1. V2C in contact with AlGaN2 (000-1): ML-r2SCAN with HSE06 band edges (remark: this method failed a lab check) electron Schottky barrier 1.55 eV
2. MgRh in contact with GaAs (001): ML-r2SCAN with HSE06 band edges (remark: this method failed a lab check) electron Schottky barrier 0.65 eV